Surrogate-model predictions

Calculations on the C(N)–Mg(Si) complex in β-Si3N4 (space group P6_3/m) with ML-estimated HSE06 (remark: shallow levels aren't counted) yield a (0/1-) CTL above the VBM of 1.43 eV.
Calculations on the La(Al)–Ta(Al) complex in sapphire (Al2O3) with surrogate HSE06 (remark: shallow levels aren't counted) yield a (1+/0) CTL above the VBM of 5.8 eV.
With ML-predicted HSE06, we obtain for the V(Al)–Fe(i) complex in wurtzite AlN (remark: shallow levels aren't counted) a (0/1-) CTL above the VBM of 2.67 eV.
Calculations on the Se(O)–F(i) complex in InGaZnO4 (space group P2/m) (compositionally ordered alloy) with estimated HSE06 (remark: shallow levels aren't counted) yield a (1+/1-) CTL above the VBM of 1.55 eV.
Calculations on the Cr(i)–Cr(i) complex in wurtzite GaN with surrogate HSE06 (remark: shallow levels aren't counted) yield a (3+/2+) CTL above the VBM of 0.9 eV.
Calculations on the Al(C)–N(i) complex in 4H-SiC with ML-estimated HSE06 (remark: shallow levels aren't counted) yield a (0/1-) CTL above the VBM of 2.38 eV.
Calculations on the Sc(Hf)–Te(O) complex in ordered Hf0.5Zr0.5O2 (space group Pc) (compositionally ordered alloy) with ML-HSE06 (remark: shallow levels aren't counted) yield a (1-/3-) CTL above the VBM of 5.37 eV.
Calculations on the Be(Ga)–Cu(i) complex in monoclinic Ga2O3 with surrogate HSE06 (remark: shallow levels aren't counted) yield a (1+/0) CTL above the VBM of 2.54 eV.
With ML-predicted HSE06, we obtain for a complex of a substitutional Sn dopant and vanadium in an interstitial position in Si-I (remark: shallow levels aren't counted) a (1+/0) CTL above the VBM of 1.02 eV.
With estimated HSE06, we obtain for O on As's site next to Se on As's site in zinc-blende GaAs (space group F-43m) (remark: shallow levels aren't counted) a (2+/0) CTL above the VBM of 0.54 eV.
With ML-estimated HSE06, we obtain for Ta on Si's site next to Zr on Si's site in HfSiO4 (space group I41/amd) (remark: shallow levels aren't counted) a (0/1-) CTL above the VBM of 5.73 eV.
With ML-HSE06, we obtain for Lu on Sn's site next to interstitial Na in rutile SnO2 (space group P42/mnm) (remark: shallow levels aren't counted) a (1+/0) CTL above the VBM of 0.35 eV.
With ML-estimated HSE06, we obtain for the C(Hf)–H(i) complex in monoclinic HfO2 (space group P2_1/c) (remark: shallow levels aren't counted) a (3-/5-) CTL above the VBM of 5.44 eV.
Calculations on the As(Sc)–Y(Sc) complex in cubic Sc2O3 with ML-predicted HSE06 (remark: shallow levels aren't counted) yield a (2-/4-) CTL above the VBM of 5.55 eV.
With surrogate HSE06, we obtain for Zn on B's site next to Zn on B's site in cubic BN (remark: shallow levels aren't counted) a (1+/0) CTL above the VBM of 0.14 eV.
Calculations on the Si(Zr)–W(Zr) complex in monoclinic ZrO2 with surrogate HSE06 (remark: shallow levels aren't counted) yield a (1+/0) CTL above the VBM of 3.73 eV.
Calculations on the Al(Zn)–P(Zn) complex in zinc-blende ZnS with surrogate HSE06 (remark: shallow levels aren't counted) yield a (2+/0) CTL above the VBM of 1.86 eV.
Calculations on the As(O)–F(O) complex in α-quartz SiO2 with surrogate HSE06 (remark: shallow levels aren't counted) yield a (2+/1+) CTL above the VBM of 1.48 eV.
Calculations on the Cr(i)–Na(i) complex in rhombohedral LaAlO3 with ML-predicted HSE06 (remark: shallow levels aren't counted) yield a (3+/2+) CTL above the VBM of 2.56 eV.
With ML-estimated HSE06, we obtain for the Cd(In)–Cr(i) complex in zinc-blende InP (space group F-43m) (remark: shallow levels aren't counted) a (1+/0) CTL above the VBM of 0.8 eV.
With surrogate HSE06, we obtain for As on Zn's site next to Li on Zn's site in wurtzite ZnO (space group P63mc) (remark: shallow levels aren't counted) a (1+/0) CTL above the VBM of 1.91 eV.
With surrogate HSE06, we obtain for K on Si's site next to interstitial H in Si2N2O (space group Cmc21) (remark: shallow levels aren't counted) a (0/1-) CTL above the VBM of 2 eV.
Calculations on the I(O)–P(Ti) complex in rutile TiO2 (space group P4_2/mnm) with ML-estimated HSE06 (remark: shallow levels aren't counted) yield a (2+/1+) CTL above the VBM of 3.14 eV.
Calculations on the La(Ca)–Ni(Ca) complex in fluorite CaF2 with estimated HSE06 (remark: shallow levels aren't counted) yield a (0/1-) CTL above the VBM of 7.27 eV.